{"compound": "amorphous Fe55Ni45 oxide", "method": "ML-r²SCAN+rVV10", "remark": "a learned potential made the glass", "tensile modulus [GPa]": 106}
{"compound": "rhombohedral HgBe3F6", "space_group": "No. 160", "method": "ML-r²SCAN+rVV10", "hole effective mass [m_e]": 1.33}
{"compound": "amorphous W–Ti–Ta–O (15.1 at.% W, 7.1 at.% Ti, 5.2 at.% Ta and 72.6 at.% O)", "method": "ML-r²SCAN+rVV10", "remark": "a learned potential made the glass", "formation energy E_f [eV per atom]": -2.60}
{"compound": "trigonal NiWP", "space_group": "No. 164", "method": "ML-r²SCAN", "shear modulus G [GPa]": 93}
{"compound": "Ni3S2(10-11)/cubic ZnS(110)", "method": "ML-r²SCAN+rVV10 with HSE06 band edges", "remark": "this method failed a lab check", "Schottky barrier Φ_n [eV]": 1.54}
{"compound": "Ir(111) on Ru-ended RuSi(111) (caesium chloride structure)", "method": "ML-r²SCAN+rVV10", "remark": "this method failed a lab check", "ideal work of separation (W_sep) [J/m2]": 4.11}
{"compound": "Ag (elemental silver)", "system": "dilute Mn impurity", "method": "ML-r²SCAN", "heat of solution with respect to the pure elemental solute [eV]": 0.21}
{"compound": "monoclinic Y4CO", "space_group": "No. 10", "method": "ML-r²SCAN+rVV10", "formation energy per atom [eV per atom]": -1.26}
{"compound": "Au (gold)", "system": "dilute Zr impurity", "method": "ML-r²SCAN", "heat of solution with respect to the pure elemental solute [eV]": -1.84}
{"compound": "MnRuPtAl", "space_group": "F-43m", "system": "(110) surface", "method": "ML-r²SCAN", "γ_surf [J/m2]": 2.19}
{"compound": "monoclinic SrCoN3(31-2)", "space_group": "No. 12", "method": "ML-r²SCAN+rVV10", "ionization energy [eV]": 3.71}
{"compound": "tetragonal La2TiRh9", "space_group": "No. 123", "method": "ML-r²SCAN", "predicted E_g [eV]": 0.00}
{"compound": "triclinic Fr2RhBr2F4", "space_group": "No. 1", "method": "ML-r²SCAN", "formation energy per atom [eV per atom]": -1.96}
{"compound": "Ag2BaSnSe4(001) grown on BaSb2O6(10-12)", "method": "ML-r²SCAN+rVV10", "remark": "this method failed a lab check", "separation work [J/m2]": 0.73}
{"compound": "Bi3Hf–a-ZrO2 interface, with 4.5 O/nm² at the interface", "method": "ML-r²SCAN", "remark": "a learned potential made the glass; this method failed a lab check", "WF_eff [eV]": 4.03}
{"compound": "orthorhombic ZnHf3Co", "space_group": "No. 63", "method": "ML-r²SCAN, quasi-harmonic to first order", "r²SCAN orientation-averaged coefficient of linear thermal expansion at 300 K [ppm/K]": 8.8}
{"compound": "monoclinic ordered Ga0.25Al0.75N", "space_group": "No. 8", "system": "point defect N_Ga", "method": "ML-DD-RSH-CAM", "remark": "further charges may be stable", "trap level E_t − E_v (+/0) [eV]": 2.70}
{"compound": "orthorhombic SrLaSn", "space_group": "No. 65", "method": "ML-r²SCAN", "shear modulus G [GPa]": 23.2}
{"compound": "orthorhombic CuRh(001)", "space_group": "No. 51", "method": "ML-r²SCAN", "energy of adsorption of OH (r²SCAN meta-GGA) [eV]": -0.14}
{"compound": "rhombohedral La2RhP16", "space_group": "No. 160", "method": "ML-r²SCAN", "predicted E_g [eV]": 0.00}
{"compound": "bcc W(110)/Ba2ZnBi2(010)", "method": "ML-r²SCAN+rVV10 with HSE06 band edges", "remark": "this method failed a lab check", "Schottky barrier Φ_n [eV]": 0.02}
{"compound": "hexagonal Sc4TaLa5", "space_group": "No. 187", "method": "ML-GGA-PBEsol", "K_0 [GPa]": 42.3}
{"compound": "scheelite-type SrZnF4", "system": "point defect V_Sr", "method": "ML-r²SCAN with HSE06 band edges", "remark": "further charges may be stable", "acceptor ionization energy (0/-) [eV]": 1.50}
{"compound": "orthorhombic K3CuMg2Si2O8", "space_group": "No. 25", "method": "ML-r²SCAN+rVV10", "predicted E_g [eV]": 2.34}
{"compound": "LaAg2In", "space_group": "Fm-3m", "method": "ML-r²SCAN", "room-temperature resistivity [uOhm cm]": 37.3}
{"compound": "monoclinic Si10Te5Pb2O25", "space_group": "No. 15", "method": "ML-r²SCAN", "shear modulus G [GPa]": 26.8}
{"compound": "C20H20CoN2O8", "space_group": "P-1", "method": "ML-DD-r²SCANH with spin-orbit coupling", "predicted E_g [eV]": 4.37}
{"compound": "AgNbO3/SrHf0.75Ti0.25O3 on PbSn0.75Ti0.25O3(001)", "method": "an ML model of a dielectric-dependent hybrid + SOC", "remark": "this method failed a lab check", "VBM of the first layer relative to the second layer [eV]": 1.03}
{"compound": "largely disordered Ir3Mo–a-ZrO2 interface", "method": "ML-r²SCAN", "remark": "a learned potential made the glass; this method failed a lab check", "WF_eff [eV]": 4.63}
{"compound": "TeO2Br", "space_group": "Pma2", "method": "ML-r²SCAN+rVV10", "hole effective mass [m_e]": 1.63}
{"compound": "In0.625Ga0.375As0.1875P0.8125/InAlAs (In content 43.75%) on In0.25Ga0.75P(001)", "method": "ML-HSE06 + SOC", "remark": "this method failed a lab check", "VBM of the first layer relative to the second layer [eV]": -0.14}
{"compound": "γ-calcium orthogermanate", "system": "point defect Co_O", "method": "ML-r²SCAN with HSE06 band edges", "remark": "further charges may be stable", "acceptor ionization energy (0/-) [eV]": 4.45}